Machine-learned estimates follow: all values approximate what the named method would give, and none is a calculation or measurement. Some random noise has been added.

Here the neutral complex binding energy for the nearest-neighbour configuration of the Te_O substitutional defect and H at a site normally held by O in GeO2 (P42/mnm) is given by estimated HSE06 as about 0.9 eV.
Result for a single W interstitial at the boundary between Si(001) and a film of PdGa5 (relaxed from COD 1522867) (remark: an idealized interface), estimated r2SCAN level, segregation energy: -1.65 eV.
Q: What is the estimated r2SCAN+rVV10 relaxed separation energy per unit area for spinel-type MgGa2O4(001) coated with Ni(111), with 11.6 atoms of F per square nanometre at the boundary (remark: this method failed a lab check: a work of adhesion's change between two substrates)? A: 0.7 J/m2.
The pair binding energy obtained with estimated HSE06 for substitutional Te on the O site and the Ga_Hf substitutional defect in adjacent positions in the hafnon, HfSiO4 lattice (remark: all defects neutral) is 3.42 eV.
Checked the estimated r2SCAN segregation energy per dopant atom for an interstitial Zr atom in the interfacial region of Cd/Si(111) (remark: an idealized interface) and got -1.58 eV.
The table lists the estimated HSE06 total binding energy for the vacancy-centred SSb2V cluster in Si (remark: all defects neutral) as 5.9 eV.
In the estimated HSE06 description of the nearest-neighbour configuration of the Bi_O substitutional defect and Ta at an interstitial site in LaAlO3, the binding energy (energy released when two neutral defects form a neutral pair) is 4.70 eV.
At the estimated HSE06 level, the binding energy for a defect pair in SiGe, ordered as zinc blende (the real alloy is random) with the Li_Si substitutional defect next to the In-on-Si substitution (remark: all defects neutral) is about 0.4 eV.
In estimated r2SCAN+rVV10, the relaxed work of adhesion associated with Sn(100) on V-ended V2AlC(0001) (211 MAX structure) with 1.2e15 H atoms per square centimetre trapped beneath the film (remark: this method has passed no lab check, and failed one on pairs that react) is about 0.9 J/m².
We consider a defect pair in Ge (Fd-3m) with the Cl_Ge substitutional defect next to Se on the Ge sublattice, for which the estimated HSE06 binding energy (neutral pair relative to its separate neutral parts, positive if bound) is 1.74 eV.
Evaluating the relaxed work of separation (impurity left on the energetically preferred surface) for the Ag(111)/Ti-ended Mn5Si3-type Ti5Si3(10-11) junction incorporating a sheet density of 1.4e15 N atoms per cm² (remark: not checked against measurements) with estimated r2SCAN gives about 0.5 J/m2.
Our estimated HSE06 estimate of the binding energy (neutral pair relative to its separate neutral parts, positive if bound) for the nearest-neighbour configuration of Co at a site normally held by Ge and interstitial Hf in SiGe, ordered as zinc blende (the real alloy is random) is 2.5 eV.
The estimated HSE06 number for the binding energy (neutral pair relative to its separate neutral parts, positive if bound) of monoclinic HfO2 with interstitial Fe sitting right next to the S_i defect is 3.7 eV.
The estimated r2SCAN functional places the best-site segregation energy for a single Ga atom replacing Si at the plane of contact between CuAl (relaxed from COD 9017528) and Si(111) (remark: an idealized interface) at -0.8 eV.
The estimated r2SCAN prediction for the dopant segregation energy of an interface between Zr5Ge3 and Si(111) containing vanadium at an interstitial site (remark: an idealized interface) is -2.9 eV.
Note that the estimated HSE06 defect-pair binding energy (all species neutral, positive for attraction) for the S interstitial immediately neighbouring Y substituting for Si in SiGe, ordered as zinc blende (the real alloy is random) is 2.23 eV.
